Compound & Space group & System & Functional & Remark & Result \\
\hline
AlCuMg$_2$Se$_4$ & I-42m & nitrogen-for-selenium substitution (NSe), in the growth limit that most favours this defect & ML-r2SCAN with HSE06 band edges & further charges may be stable & formation energy with Fermi level in mid gap 2.2 eV \\
Au$_2$BSSe$_3$Y & P1 & holmium-for-gold substitution (HoAu) & an ML model of the study of a defect (r2SCAN, against HSE06's band edges) & further charges may be stable & defect's formation energy in mid-gap, under the growth that favours it 3.1 eV \\
As$_4$Cu$_2$Mg$_2$Sr$_3$ & P-3m1 & carbon-for-arsenic substitution (CAs), in the growth limit that most favours this defect & ML-r2SCAN with HSE06 band edges & further charges may be stable & formation energy with Fermi level in mid gap 2.2 eV \\
Ba4Nb2WO12 & R-3m & W on Ba's site & an ML model of the study of a defect (r2SCAN, against HSE06's band edges) & further charges may be stable & defect's formation energy in mid-gap, under the growth that favours it -0.8 eV \\
ordered Mg$_{0.75}$Cd$_{0.25}$O & Pmmm & copper-for-magnesium substitution (CuMg) & an ML model of the study of a defect (r2SCAN, against HSE06's band edges) & further charges may be stable & defect's formation energy in mid-gap, under the growth that favours it 0.3 eV \\
BP & F-43m & Si on P's site & an ML model of the study of a defect (r2SCAN, against HSE06's band edges) & further charges may be stable & defect's formation energy in mid-gap, under the growth that favours it 0.8 eV \\
ordered In$_{0.2}$Ga$_{0.8}$Sb & Imm2 & antisite gallium on the indium sublattice (GaIn), in the growth limit that most favours this defect & ML-r2SCAN+rVV10 with HSE06 band edges & further charges may be stable & formation energy with Fermi level in mid gap -0.1 eV \\
AgCuP$_2$S$_6$ & C2/c & antisite silver on the copper sublattice (AgCu), in the growth limit that most favours this defect & ML-r2SCAN with HSE06 band edges & further charges may be stable & formation energy with Fermi level in mid gap 0.0 eV \\